Estimates, from a fitted model

Columns: ML-estimated bulk modulus [GPa]; ML-estimated atomic volume [Å³ per atom]; ML-estimated Debye temperature [kelvins]
In4SiC4 is 100, 16.25, 340
Ti2Dy2S7 is 90, 19.82, 327
EuS2 is 68, 21.6, 270
CaH6SO7 is 38, 9.70, 390
Mn0.48Fe0.52S is 63, 18.49, 290
MgLi2Sr2Se2O2 is 61, 17.59, 350
Pb(Cr3S4)2 is 72, 17.38, 311
Ba3BiSe2O8Br is 48, 19.14, 233
RbEu(CoAs)4 is 47, 19.02, 236
Zr2YO5 is 160, 12.67, 542
rhombohedral CoO6PbSr3 (#167) is 120, 14.22, 343
V4H8BaO7 is 67, 9.26, 460
ErFe3Pb2O8 is 110, 12.82, 345
monoclinic NbLaCa2O6 (#12) is 130, 13.76, 452
Au0.18Pd0.82Te2 is 63, 24.4, 206
Mn0.8Cr0.2S is 61, 19.03, 300